Neural-network predictions for materials that may not exist (not calculations)

AlMo3O8(001) slab [Immm] by ML-RPBE -> adsorption energy of O by RPBE 0.2 eV
La3Al2N4(101) slab [Immm] by ML-RPBE -> adsorption energy of H by RPBE -0.8 eV